Predictions of a model fitted to DFT for possibly hypothetical materials

With ML-r2SCAN+rVV10 with HSE06 band edges, we obtain for the Hf(10-10)/MoSe2 monolayer contact (remark: this method failed a lab check) a Schottky barrier height for electrons of 0.9 eV. Calculations on a magnesium substitutional on scandium in ScInTeSe6 in Cmm2 (at the allowed chemical potentials that minimize its formation energy) with ML-r2SCAN+rVV10 with HSE06 band edges (remark: further charges may be stable) yield a defect formation energy E^f for a mid-gap Fermi level of 0.4 eV. With ML-r2SCAN+rVV10, we obtain for the Cr(110)/Pd2Si(0001) (Fe2P type) interface (remark: this method failed a lab check) an interfacial work of separation of 3.4 J m-2. With ML-r2SCAN+U and HSE06, we obtain for Ca2MnCrO6 in P-1 a static k value of 46.